Surrogate-model predictions for known or invented materials (not simulated directly)

When RbTmSiS4 (space group P212121) is calculated with ML-r2SCAN+rVV10 and r2SCAN, the hole polaron binding is 110 meV.

When Ba2YAlS5 (space group Cmc21) is calculated with ML-r²SCAN, the hole polaron binding is 101 meV.

We ran ML-r2SCAN+rVV10 and r2SCAN on CsZnCrTe3 (space group P-1) and found that its hole polaron binding is 17.4 meV.

When Cu5Bi7SbSe7Cl19 (space group C2221) is calculated with ML-r2SCAN+rVV10 and r2SCAN, the hole polaron binding is 68 meV.

We ran ML-r2SCAN+rVV10 and r2SCAN on NbAlI2 (space group C2) and found that its hole polaron binding is 11.6 meV.

We ran ML-r2SCAN+rVV10 and r2SCAN on K6YZr4Se10 (space group P-1) and found that its hole polaron binding is 65 meV.

When Ba2TiSe5 (space group P21/c) is calculated with ML-r2SCAN+rVV10 and r2SCAN, the hole polaron binding is 49 meV.

When BT2 (BaTi2O5) (space group Cmcm) is calculated with ML-r²SCAN, the hole polaron binding is 289 meV.

When dicalcium diarsenate (Ca2As2O7) (space group Fd-3m) is calculated with ML-r²SCAN, the hole polaron binding is 298 meV.

We ran ML-r2SCAN+rVV10 and r2SCAN on KErTe2 (space group P63/mmc) and found that its hole polaron binding is 32 meV.

When Ca5P4 (space group Cmce) is calculated with ML-r2SCAN+rVV10 and r2SCAN, the hole polaron binding is 43 meV.

When aluminum oxide bromide (AlOBr) (space group Pmmn) is calculated with ML-r2SCAN+rVV10 and r2SCAN, the hole polaron binding is 199 meV.

When ordered KCu3Se0.5S1.5 (space group P-1) is calculated with ML-r²SCAN, the hole polaron binding is 33 meV.

We ran ML-r²SCAN on BaZn2O3 (space group Immm) and found that its hole polaron binding is 202 meV.

We ran ML-r2SCAN+rVV10 and r2SCAN on Ca5Se4S (space group Immm) and found that its hole polaron binding is 58 meV.

We ran ML-r²SCAN on Ba2SiSn2As2P2 (space group I-42d) and found that its hole polaron binding is 16.4 meV.

We ran ML-r2SCAN+rVV10 and r2SCAN on Ag2SiTeS2 (space group Imm2) and found that its hole polaron binding is 19.9 meV.

We ran ML-r²SCAN on Sr2ZnAs2 (space group Cmc21) and found that its hole polaron binding is 19.3 meV.

When LaInSe3 (space group P-421m) is calculated with ML-r²SCAN, the hole polaron binding is 37 meV.

We ran ML-r2SCAN+rVV10 and r2SCAN on La2Sn3Te6 (space group R-3m) and found that its hole polaron binding is 13.7 meV.

When Nb2Co2AlSb (space group P21/c) is calculated with ML-r²SCAN, the hole polaron binding is 11.9 meV.

We ran ML-r2SCAN+rVV10 and r2SCAN on Bi6Te4Se2S3 (space group R-3m) and found that its hole polaron binding is 12.9 meV.

We ran ML-r²SCAN on Sc9Bi3Mo2O24 (space group Pnma) and found that its hole polaron binding is 289 meV.

When AgGaO2 (space group P63/mmc) is calculated with ML-r2SCAN+U, the hole polaron binding is 143 meV.